Formula, Symmetry, Functional, Formation energy [eV per atom]
monoclinic Hf7La16IrO32, P2/m, ML-r2SCAN, -3.50
trigonal Co2Zn10Mg3Ca2Ba3Ge10, P-3m1, ML-r2SCAN, -0.37
tetragonal CrGaCuO4, P4122, ML-r2SCAN+U, -1.84
monoclinic GaInZnAs2Se, Cm, ML-HSE06, -0.52
Ca2Ni3CuSb4, P-4m2, ML-r2SCAN, -0.51
monoclinic InMnCuSe3, Cm, ML-r2SCAN+rVV10, -0.65
Mg3Au12In, P-3m1, ML-r2SCAN, -0.31
rhombohedral Zr8P3S9, R-3m, ML-r2SCAN+rVV10, -1.71